compound  space group  method  reflectivity for light of wavelength 550 nm [%]
Ru2HfIn  P4/mmm  ML-r2SCAN meta-GGA  46.9
GaSn2  Pnma  ML-r2SCAN meta-GGA  85.0
Pd3SbSe  Pmc21  ML-r2SCAN meta-GGA  54.7
SrPd5Au7  Cmm2  ML-r2SCAN meta-GGA  52.5
Ca2Pd3Sn4Ge  P-4m2  ML-r2SCAN meta-GGA  53.9
CoPd3Rh4  I4/mmm  ML-r2SCAN meta-GGA  74.3
ZnNiSn2  Cmcm  ML-r2SCAN meta-GGA  64.6
La15Al4Ag8  Pmma  ML-r2SCAN meta-GGA  59.3
Mn3Ga  P4mm  ML-r2SCAN meta-GGA  50.8
Zr3C2As2  P-3m1  ML-r2SCAN meta-GGA  44.9
Ag4AuTe5  I4/m  ML-r2SCAN+rVV10  54.1
LaY4Sb4Te4  Pnna  ML-r2SCAN+rVV10  36.4